Neural-network predictions (not simulated directly)

When a NiB contact to CdSe(0001) is calculated with ML-r²SCAN with HSE06 band edges (remark: this method failed a lab check), the electron Schottky barrier is -0.11 eV.

We ran ML-r²SCAN with HSE06 band edges on an IrGa contact to ZnSe(110) (remark: this method failed a lab check) and found that its electron Schottky barrier is 0.98 eV.

When a ZrB12 contact to GaN(0001) is calculated with ML-r²SCAN with HSE06 band edges (remark: this method failed a lab check), the electron Schottky barrier is 1.39 eV.

When a ZrW2 contact to AlN(0001) is calculated with ML-r²SCAN with HSE06 band edges (remark: this method failed a lab check), the electron Schottky barrier is 3.10 eV.

When a Re contact to AlGaN2(10-10) is calculated with ML-r²SCAN with HSE06 band edges (remark: this method failed a lab check), the electron Schottky barrier is 1.90 eV.

We ran ML-r²SCAN with HSE06 band edges on an AuPb3 contact to AlGaN2(10-10) (remark: this method failed a lab check) and found that its electron Schottky barrier is 2.02 eV.

When Bi on GaN(0001) is calculated with ML-r²SCAN with HSE06 band edges (remark: this method failed a lab check), the electron Schottky barrier is 0.67 eV.

When a Ta2B contact to Si(111), with In segregated at the interface is calculated with ML-r²SCAN with HSE06 band edges (remark: this method failed a lab check), the electron Schottky barrier is 0.49 eV.